Estimates for ideal, clean interfaces

Q: What does ML-estimated r2SCAN+rVV10 give for Mo(110) on WO3(−101) (monoclinic tungsten trioxide structure) (remark: this method failed a lab check: a work of adhesion's change between two substrates)?
A: The work of separation is 1.4 J/m².

Q: What does ML-estimated r2SCAN+rVV10 give for P4/mcc TaTe4(100) on Fm-3m Rb2PtCl6(110) (remark: this method failed a lab check: work of separation)?
A: The work of separation is 0.2 J/m².